# Approximate values from a learned model for possibly hypothetical materials (not first-principles results)

crystal, symmetry, system, functional, remark, E(0/-) - E_VBM [eV]
Na2CaBr4, Cmmm, sodium monovacancy (V_Na), ML-r²SCAN with HSE06 band edges, further charges may be stable, 1.45
Na3PO4, P213, nitrogen incorporated on the oxygen sublattice (N_O), ML-HSE06 hybrid DFT, further charges may be stable, 3.11